Machine-learning estimates, not calculations

rhombohedral Ni3S2(10-11)/chalcopyrite MgGeP2(001) stack; ML-r2SCAN+rVV10 (remark: this method failed a lab check: work of separation); work of separation 1.51 J/m²
hexagonal Ru(10-11)/tetragonal TiAlN2(001) [rock salt (100)] stack; ML-r2SCAN+rVV10; work of separation 3.83 J/m²
monoclinic Ni3Sn4(001)/face-centered cubic Al(100) stack; ML-r2SCAN+rVV10; work of separation 2.26 J/m²
hexagonal LaZn5(10-10)/orthorhombic Ni2Si(101) stack; ML-r2SCAN+rVV10; work of separation 3.13 J/m²
I4/mcm Ta2Ni(211) on Fm-3m Al(111); ML-r2SCAN+rVV10; work of separation 4.15 J/m²
Fm-3m ThSe(100) on R-3m KYS2(0001); ML-r2SCAN+rVV10 (remark: this method failed a lab check: work of separation); work of separation 0.15 J/m²
Mg(0001) on Nb2C(01−12) (anti-CdI2 structure); ML-r2SCAN+rVV10 (remark: this method has passed no lab check, and failed one on pairs that react); work of separation 2.3 J/m²
tetragonal Ta3B2(100)/tetragonal SnO2(100) stack; ML-r2SCAN+rVV10 (remark: this method failed a lab check: work of separation); work of separation 3.88 J/m²
P21/c Ba2TiO4(010) on Pmc21 AlGaN2(010) [wurtzite (10-10)]; ML-r2SCAN+rVV10; work of separation 1.15 J/m²
cubic FeCo(110)/hexagonal Sr(10-11) stack; ML-r2SCAN+rVV10; work of separation 2.24 J/m²
Fm-3m Ir(110) on Im-3m K(110); ML-r2SCAN+rVV10; work of separation 1.52 J/m²
Pt3Sn(111) on ZrO2(110) (polar orthorhombic hafnia structure); ML-r2SCAN+rVV10 (remark: this method failed a lab check: a work of adhesion's change between two substrates); work of separation 1.47 J/m²
Fm-3m CoSi2(110) on P63/mmc BN(0001); ML-r2SCAN+rVV10 (remark: this method failed a lab check: work of separation); work of separation 0.37 J/m²
orthorhombic Ti3B4(001)/3C-Ag(100) stack; ML-r2SCAN+rVV10; work of separation 2.4 J/m²
R-3m B6As(10-11) on P42/nmc HfO2(100); ML-r2SCAN+rVV10; work of separation 1.34 J/m²
P63/mmc Ti(0001) on P4/mmm SrNb4O6(001); ML-r2SCAN+rVV10; work of separation 2.6 J/m²